ML estimates for known or invented materials:

AgGd2NbO6 in Pc was studied in ML-DFT (r2SCAN), where its shear modulus of elasticity equals 51 GPa. Within ML-DFT (r2SCAN), ordered Mg0.5Zn2.5CrPtO8 in Cmm2 is found to have a bulk modulus K of 167 GPa. Within ML-DFT (r2SCAN), Pd2Al3 in P-3m1 is found to have an electrical resistivity at 300 K of 6 μΩ·cm. Within ML-DFT (r2SCAN), ZnCoAl in R32 is found to have a bulk modulus K of 130 GPa. The (110) surface of LaZr7Al8V2Si14 in Cc was studied in ML-r2SCAN+rVV10, where its vacuum work function equals 4.2 eV. the SiC(110) [F-43m]/K2SnCl6(110) heterointerface was studied in ML-r2SCAN+rVV10 with HSE06 band edges, where its valence band step from K2SnCl6 to SiC equals 2.1 eV. Ba2TiAlAgS8 in P-4m2 was studied in ML-DFT (r2SCAN), where its bulk modulus K equals 39 GPa. Within ML-r2SCAN+rVV10 with HSE06 band edges, P42/nmc ZrO2(100) on P63/mmc SrAgP(10-12) is found to have a valence band step from SrAgP to ZrO2 of -4.4 eV. Within ML-r2SCAN+rVV10 with HSE06 band edges, CuAu3(110)/Na2S(110), coincidence cell 3 (remark: this method failed a lab check) is found to have a φBn of 1.1 eV. Within ML-hybrid DFT (HSE06), Sr5Ta2O10 in Cmc2_1 is found to have a predicted bandgap energy of 4.7 eV. Within ML-r2SCAN+rVV10 with HSE06 band edges, Pm-3m HfIr3(100) on R-3c GaF3(11-20) (remark: this method failed a lab check) is found to have a φBn of 1.5 eV. Within ML-r2SCAN on a learned potential's paths, H migration by the interstitial mechanism in C12H8N2O5 in C2/c (charge: 3, path: the easiest) is found to have a diffusion energy barrier of 0.6 eV. Within ML-r2SCAN+D3, a-Ga0.24Si0.19S0.57 (remark: a learned potential made the glass) is found to have an E_form of -0.6 eV/atom. a-Te0.47La0.29Sr0.24O1.615 was studied in ML-DFT (r2SCAN) (remark: a learned potential made the glass), where its static dielectric constant equals 16. Within ML-r2SCAN+rVV10 with HSE06 band edges, monolayer WSSe (S side down) on Ru(11-20) (remark: this method failed a lab check) is found to have a φBn of 0.8 eV. Within ML-DFT (r2SCAN), RhPaO4 in I4_1md is found to have a formation enthalpy of -2.5 eV/atom. A (110)-oriented surface of Mg2Ti3O8 in C2/m (from the bulk band edges) was studied in ML-r2SCAN+U, where its VBM depth below vacuum equals 7.3 eV. amorphous Zr0.8Er0.2O1.9 on GaN was studied in ML-r2SCAN with hybrid band edges (remark: a learned potential made the glass; this method failed a lab check; 4f levels left out), where its conduction-edge offset (Zr0.8Er0.2O1.9 relative to GaN) equals 1.4 eV. a-Sc0.63Si0.21Ta0.16O1.765 was studied in ML-DFT (r2SCAN) (remark: a learned potential made the glass), where its E_form equals -3.3 eV/atom. The (114) surface of CeAlGa3 in I-4m2 was studied in ML-r2SCAN+rVV10, where its surface energy per unit area equals 1.0 J/m^2. Within ML-hybrid DFT (HSE06), Al2AsP in P-4m2 (remark: without LO-TO splitting) is found to have a highest phonon wavenumber at q = 0 (without LO–TO splitting) of 441 1/cm. Within ML-r2SCAN+rVV10, SrCa2BrCl5 in P-1 is found to have a direction-averaged phonon thermal conductivity of the isotopically pure crystal at 300 K from the Boltzmann transport equation with r2SCAN of 0.8 W/(m·K). Within ML-r2SCAN+U, EuAmZrTiO6 in F-43m is found to have a formation enthalpy of -3.5 eV/atom. Within ML-r2SCAN+D3, a-Sb0.16Te0.14Se0.7 (remark: a learned potential made the glass) is found to have a predicted bandgap without tail states of 1.1 eV.